Machine-learning estimates, not calculations

{"compound": "cubic LaPb₃(111)/tetragonal Sn(101) junction", "method": "ML-r2SCAN+rVV10", "work of separation (WoS) [J/m²]": 1.1}
{"compound": "Al(111) on TaN-ended TaN(11−21) (ε-TaN structure)", "method": "ML-r2SCAN+rVV10", "remark": "this method has passed no lab check, and failed one on pairs that react", "interfacial cleavage energy [J/m²]": 2.5}
{"compound": "cubic ScPt₃(100)/TaN(11-20) [P-62m] junction", "method": "ML-r2SCAN+rVV10", "work of separation (WoS) [J/m²]": 2.92}
{"compound": "tetragonal Hf₂Si(211)/C15 PrMg₂(111) junction", "method": "ML-r2SCAN+rVV10", "work of separation (WoS) [J/m²]": 2.34}
{"compound": "rhombohedral B₁₃C₂(01-12)/orthorhombic IrSi(011) junction", "method": "ML-r2SCAN+rVV10", "work of separation (WoS) [J/m²]": 3.6}
{"compound": "orthorhombic Y₄C₅(100)/tetragonal FePt(101) junction", "method": "ML-r2SCAN+rVV10", "work of separation (WoS) [J/m²]": 1.87}
{"compound": "L12 NbRh₃(100)/rhombohedral Ti₈C₅(01-12) junction", "method": "ML-r2SCAN+rVV10", "work of separation (WoS) [J/m²]": 4.17}
{"compound": "hexagonal SrAg₅(10-10)/tetragonal W₂B(001) junction", "method": "ML-r2SCAN+rVV10", "work of separation (WoS) [J/m²]": 2.83}
{"compound": "Al₃Sc(111) on an antifluorite-structured Li₂O(110) substrate", "method": "ML-r2SCAN+rVV10", "remark": "this method failed a lab check: a work of adhesion's change between two substrates", "interfacial cleavage energy [J/m²]": 1.33}
{"compound": "orthorhombic RuGa₂(001)/trigonal Ge₂Sb₂Te₅(0001) junction", "method": "ML-r2SCAN+rVV10", "work of separation (WoS) [J/m²]": 1.14}
{"compound": "hexagonal ZnO(11-20)/spinel Mg₂GeO₄(111) junction", "method": "ML-r2SCAN+rVV10", "work of separation (WoS) [J/m²]": 1.8}
{"compound": "hexagonal BaAg₅(0001)/tetragonal Nb₅Si₃(110) junction", "method": "ML-r2SCAN+rVV10", "work of separation (WoS) [J/m²]": 2.46}
{"compound": "Heusler Co₂MnSn(100)/cubic SrF₂(111) junction", "method": "ML-r2SCAN+rVV10", "remark": "this method failed a lab check: work of separation", "work of separation (WoS) [J/m²]": 0.84}
{"compound": "orthorhombic BaAg₂(011)/hexagonal SrAgP(10-10) junction", "method": "ML-r2SCAN+rVV10", "remark": "this method failed a lab check: work of separation", "work of separation (WoS) [J/m²]": 0.94}
{"compound": "hexagonal Mg(0001)/cubic LaRh₂(110) junction", "method": "ML-r2SCAN+rVV10", "work of separation (WoS) [J/m²]": 2.46}
{"compound": "Fm-3m Pd(100) on P-3m1 Ni2In3(01-11)", "method": "ML-r2SCAN+rVV10", "work of separation (WoS) [J/m²]": 3.08}
{"compound": "RuAl(110) on a zircon-structured HfSiO₄(101) substrate", "method": "ML-r2SCAN+rVV10", "remark": "this method failed a lab check: a work of adhesion's change between two substrates", "interfacial cleavage energy [J/m²]": 1.36}
{"compound": "fcc Ag(111)/antiperovskite Sr₃BiN(100) junction", "method": "ML-r2SCAN+rVV10", "remark": "this method failed a lab check: work of separation", "work of separation (WoS) [J/m²]": 0.96}
{"compound": "tetragonal NbP(001)/fcc Pd(111) junction", "method": "ML-r2SCAN+rVV10", "work of separation (WoS) [J/m²]": 5.08}
{"compound": "F-43m AlAs(110) on Fdd2 Sr3As4(110)", "method": "ML-r2SCAN+rVV10", "work of separation (WoS) [J/m²]": 0.85}
{"compound": "tetragonal SrTiN₂(001)/cubic KTaO₃(110) junction", "method": "ML-r2SCAN+rVV10", "work of separation (WoS) [J/m²]": 0.93}
{"compound": "cubic HfB₁₂(111)/fcc Ni(111) junction", "method": "ML-r2SCAN+rVV10", "work of separation (WoS) [J/m²]": 5.4}
{"compound": "hexagonal YCu₅(0001)/orthorhombic Cu₃Ge(100) junction", "method": "ML-r2SCAN+rVV10", "work of separation (WoS) [J/m²]": 3.01}
{"compound": "Fm-3m GdSb(100) on P212121 As2O5(100)", "method": "ML-r2SCAN+rVV10", "remark": "this method failed a lab check: work of separation", "work of separation (WoS) [J/m²]": 2.78}
{"compound": "cubic TmAu(100)/cubic Li₂Se(111) junction", "method": "ML-r2SCAN+rVV10", "remark": "this method failed a lab check: work of separation", "work of separation (WoS) [J/m²]": 0.9}
{"compound": "cubic ScAs(100)/orthorhombic Sb₂S₃(100) junction", "method": "ML-r2SCAN+rVV10", "remark": "this method failed a lab check: work of separation", "work of separation (WoS) [J/m²]": 0.52}
{"compound": "tetragonal FeNi(001)/fluorite-type PtIn₂(111) junction", "method": "ML-r2SCAN+rVV10", "work of separation (WoS) [J/m²]": 2.48}
{"compound": "fcc Al(110)/monoclinic Al₂O₃(100) junction", "method": "ML-r2SCAN+rVV10", "remark": "this method failed a lab check: work of separation", "work of separation (WoS) [J/m²]": 0.45}
{"compound": "Cmcm NiB(110) on P63/mmc ScTe(10-10)", "method": "ML-r2SCAN+rVV10", "work of separation (WoS) [J/m²]": 1.67}
{"compound": "Pm-3m Cu3Au(100) on Pnma Co2Si(001)", "method": "ML-r2SCAN+rVV10", "work of separation (WoS) [J/m²]": 3.43}
{"compound": "F-43m AlAs(111)B on P-3m1 Nd2O2S(0001)", "method": "ML-r2SCAN+rVV10", "work of separation (WoS) [J/m²]": 1.39}
{"compound": "Fm-3m ZrC(100) on Pa-3 PtAs2(110)", "method": "ML-r2SCAN+rVV10", "remark": "this method failed a lab check: work of separation", "work of separation (WoS) [J/m²]": 1.78}